# Approximate values from a learned model for possibly hypothetical materials (not calculations)

Task: estimate the ML-r²SCAN with HSE06 band edges result for As on Si's site in Si (space group Cmcm) (in the growth that favours it most) (remark: further charges may be stable).
Answer: formation energy with Fermi level in mid gap 0.4 eV